Neural-network predictions for materials that may not exist

| Formula | Space group | Case | Functional | Remark | Result |
|---|---|---|---|---|---|
| Li<sub>2</sub>CdSiTe<sub>4</sub> | P2<sub>1</sub>/c, no. 14 | - | ML-r²SCAN | - | hole mass 0.90 m_e |
| Bi2TeO6 | P21/c | - | ML-r²SCAN | without LO-TO splitting | top optical phonon 722 cm-1 |
| ZrNCl monolayer contacted by Rh(111) | - | - | ML-r2SCAN+rVV10 | - | unrelaxed work of separation 0.45 J/m² |
| amorphous SiO2/HfO2 with an oxide layer of 75% Rb and 25% Li | - | - | ML-r²SCAN | a learned potential made the glass; this method failed a lab check; the HfO2 is largely crystalline | threshold shift -1.983 V |
| Fe<sub>4</sub>TcO<sub>8</sub>(11-20) | P6<sub>3</sub>mc, no. 186 | - | ML-r²SCAN | - | ionization energy 5.51 eV |
| BeZnTe<sub>2</sub> | Pmn2<sub>1</sub>, no. 31 | point defect Te<sub>Zn</sub> | ML-HSE | further charges may be stable | transition level above valence band (+1/0) 0.35 eV |
| Sc<sub>2</sub>ZrZn<sub>5</sub> | I4/mmm, no. 139 | - | ML-GGA-PBEsol | - | shear modulus 42.0 GPa |
| Li3CoFe2O6 | C2/m | - | ML-r2SCAN+D4 | - | bulk modulus 139 GPa |
| Ti<sub>3</sub>Nb<sub>2</sub>B<sub>6</sub>(100) | Cmmm, no. 65 | - | ML-r²SCAN | - | adsorption energy of Cl by r2SCAN -2.89 eV |
| Y<sub>6</sub>Al<sub>3</sub>In<sub>3</sub>PdRu | P2<sub>1</sub>/m, no. 11 | - | ML-r²SCAN | - | plasma frequency 2.16 eV |
| LiAlSiSe<sub>4</sub> | I-4, no. 82 | - | ML-HSE | - | electronic permittivity 4.98 |
| Ba<sub>3</sub>Sb<sub>2</sub>Al | P2<sub>1</sub>/c, no. 14 | - | ML-r²SCAN | - | energy of formation -0.98 eV/atom |
| Li<sub>4</sub>TiTcO<sub>6</sub> | C2, no. 5 | - | ML-r²SCAN | - | static permittivity 23.5 |
| Bi2ZrTiO7 | P41 | (101) surface | ML-r²SCAN | - | surface energy 0.84 J/m2 |
| crystalline W<sub>3</sub>SnN<sub>4</sub> deposited on amorphous Al<sub>2</sub>O<sub>3</sub> | - | - | ML-r²SCAN | a learned potential made the glass | unrelaxed work of separation 0.95 J/m² |
| amorphous In15Ge6Se79 | - | - | ML-r2SCAN+rVV10 | a learned potential made the glass | formation energy -0.19 eV/atom |